formula & space group & system & theory & remark & result \\
\hline
interface between Ru2B3 and H-terminated diamond(100) & - & - & ML-r²SCAN & - & interface energy E_int 2.58 J/m2 \\
melt-quenched amorphous La0.35Al0.25Hf0.21Ta0.19O1.795 & - & - & ML-r²SCAN+rVV10 & a learned potential made the glass & tensile modulus 104 GPa \\
melt-quenched amorphous As17Sb18Se65 & - & - & ML-r²SCAN+D3 & a learned potential made the glass & energy of formation (E_form) -0.08 eV atom⁻¹ \\
melt-quenched amorphous Ga10Ge6Se52Si19Te13 & - & - & ML-r²SCAN+D3 & a learned potential made the glass & energy of formation (E_form) -0.32 eV atom⁻¹ \\
film of orthorhombic Ba2ZnAs2(110) on hexagonal MoSe2(0001) & - & - & ML-r²SCAN+rVV10 with HSE06 band edges & - & VBO (film relative to the substrate) 1.05 eV \\
amorphous Zn81In8Sn7Mn4 oxide & - & - & ML-r²SCAN+rVV10 & a learned potential made the glass & tensile modulus 98 GPa \\
amorphous W57Y17Zr18Al8 & - & - & ML-r²SCAN & a learned potential made the glass; the modulus is about 15% above a fully relaxed glass's & tensile modulus 107 GPa \\
tetragonal SrInIr2 & P4/nmm & - & ML-GGA-PBEsol & - & predicted bandgap energy 0.00 eV \\
monoclinic CdCO3·3H2O & P2_1/c & - & ML-r²SCAN+rVV10 & - & predicted bandgap energy 4.42 eV \\
trigonal AgMgAuF6 & P-31c & - & ML-HSE06 & - & predicted bandgap energy 1.67 eV \\
monoclinic C9H14N2O7 & P2_1 & P-on-C substitution & ML-r²SCAN with HSE06 band edges & further charges may be stable & (+/0) defect level above the top of the valence band 2.42 eV \\
AsVO4 & Cmcm & - & ML-r²SCAN+U and HSE06 & - & static εr 10.4 \\
tetragonal Pt2Si & P4_2/mnm & (1 1 0) face & ML-r²SCAN & - & work function 5.15 eV \\
tetragonal Mg9In4 & I4/m & - & ML-r²SCAN & - & predicted bandgap energy 0.00 eV \\
orthorhombic Ca5Pt2Ag2 & Cmce & (0 1 0) face & ML-r²SCAN & - & work function 2.97 eV \\
film of cubic CoAl2O4(110) on rhombohedral Al2O3(0001) & - & - & ML-r²SCAN+rVV10 with HSE06 band edges & - & VBO (film relative to the substrate) 1.38 eV \\
melt-quenched amorphous Ga15Ge5S27Se38Te15 & - & - & ML-r²SCAN+D3 & a learned potential made the glass & energy of formation (E_form) -0.25 eV atom⁻¹ \\
orthorhombic BaSc2Si2 & Pnma & - & ML-HSE06 & - & predicted bandgap energy 0.09 eV \\
Bi(0001)/monolayer SnS contact & - & - & ML-r²SCAN+rVV10 & - & ideal work of separation (unrelaxed) 0.38 J/m2 \\
Ba8RhPt2Pd & P2/m & - & ML-r²SCAN & - & shear modulus of elasticity 9.1 GPa \\
tetragonal SnO2 & I4_1/amd & H interstitial & an ML model of the study of a defect (r²SCAN, against HSE06's band edges) & further charges may be stable & E_form (mid-gap Fermi level, growth conditions favoring the defect) -0.80 eV \\
rhombohedral V2In3Al2 & R3m & (11-20) face & ML-r²SCAN & - & surface energy per unit area 1.07 J/m2 \\
cubic ZnS(100) covered by cubic SrPd2(111), lattice match 2 & - & - & ML-r²SCAN+rVV10 with HSE06 band edges & this method failed a lab check & ΦBn 1.15 eV \\
Mg2Zn8Te5Se5 & Imm2 & - & ML-r²SCAN+rVV10 & without LO-TO splitting & maximum zone-center phonon frequency (no LO-TO splitting) 295 cm-1 \\
a-SiO2/a-HfO2 (oxide layer: 50% Sm + 50% V) & - & - & ML-r²SCAN & a learned potential made the glass; this method failed a lab check; the HfO2 is largely crystalline & change in threshold voltage -0.288 V \\
monoclinic InZr2S4 & C2/m & - & ML-r²SCAN & - & shear modulus of elasticity 19.2 GPa \\
Pnma NiSi(111) on P-62m TaN(10-10), fit 2 & - & - & ML-r²SCAN+rVV10 & this method failed a lab check & work of separation W_sep 3.90 J/m2 \\
Ni15Zn4Sn & P321 & - & ML-r²SCAN & - & intrinsic resistivity at 300 K 13.1 μΩ cm \\
triclinic ordered LaYMg0.5Cd0.5Te4 & P-1 & - & ML-r²SCAN+rVV10 & - & shear modulus of elasticity 19.3 GPa \\
monoclinic Mg3Ga2O4 & P2_1/m & - & ML-r²SCAN & - & predicted bandgap energy 0.00 eV \\
orthorhombic Be6BPO4N4 & Pmn2_1 & - & ML-r²SCAN+rVV10 & - & predicted bandgap energy 5.93 eV \\
Rh(111) on ZrO2(001) (baddeleyite structure) & - & - & ML-r²SCAN+rVV10 with HSE06 band edges & - & ΦBn 1.75 eV \\